Estimates, from a fitted model

# ML-estimated band gap [eV]; ML-estimated thermal conductivity [W/(m K)]; ML-estimated Debye temperature [K]
neodymium lanthanum tin oxide (Nd1.8La0.2Sn2O7) = 4.43, 3.13, 494
copper iron oxide (Cu0.91Fe0.09O) = 1.53, 4.04, 366
SrLa2Ti3Te10 = 0.04, 0.489, 190
La5As2H3S9 = 2.30, 1.37, 257
Pr2ZnCdS5 = 2.54, 1.06, 271
RbLaGeS4 (#4) = 3.43, 1.03, 210
Al7H4O14Rb3 = 6.58, 2.64, 472
MnC2(ON)2 (#12) = 4.69, 3.51, 345